ML-r2SCAN meta-GGA gives CrScAcO6 [P312, no. 149] an effective hole mass of 2.2 m₀.

ML-r2SCAN+rVV10 gives LaFr3At3Cl3 [R3, no. 146] an effective hole mass of 4 m₀.

ML-r2SCAN+rVV10 predicts that S18H12Si4MnN2O6 [P-1] has an effective hole mass of 21 m₀.

ML-r2SCAN+rVV10 gives NbCrYO7 [P-1, no. 2] an effective hole mass of 9 m₀.

ML-r2SCAN+U gives Sm2OI3 [C2/m, no. 12] an effective hole mass of 9 m₀.

ML-r2SCAN meta-GGA predicts that Sn5O25As6 [R-3, no. 148] has an effective hole mass of 13 m₀.

ML-r2SCAN+U predicts that MnMgTeO5 [R3, no. 146] has an effective hole mass of 11 m₀.

ML-HSE06 with spin-orbit coupling where it matters, averaged at 300 K, over all directions gives Cu3Si8As5Se6 [I4/mcm, no. 140] an average effective mass of holes with the HSE06 hybrid functional of 0.8 m₀.

ML-r2SCAN meta-GGA predicts that Sc4Zr2LiBr3O9 [C2/c, no. 15] has an effective hole mass of 2.3 m₀.

ML-r2SCAN+rVV10 gives TaAg2RbS4 [Ama2, no. 40] an effective hole mass of 1.4 m₀.

ML-r2SCAN+rVV10 gives Sn2SrP2 [Pba2, no. 32] an effective hole mass of 0.4 m₀.

ML-r2SCAN+rVV10 predicts that Ra2InTiTe5 [Cmc21] has an effective hole mass of 5 m₀.

ML-r2SCAN+rVV10 predicts that C6H4N2O7Ce [C2] has an effective hole mass of 8 m₀.

ML-r2SCAN+rVV10 gives C6H20CuN4O6 [P-1, no. 2] an effective hole mass of 26 m₀.

ML-r2SCAN+rVV10 gives Ge3PbS4 [Pmmm, no. 47] an effective hole mass of 0.16 m₀.

ML-r2SCAN+rVV10 gives H16PtC13I2Cl2O2 [P-1, no. 2] an effective hole mass of 7 m₀.